Calculated results with some random noise added

Within approximate HSE06, a Na<sub>i</sub>-C<sub>O</sub> pair in alpha-quartz silica (remark: C_O–Na_i(+1) is lower with its parts further apart) is found to have a binding energy (positive if they attract) (C_O(0) + Na_i(+1) → C_O–Na_i(+1)) of -0.42 eV.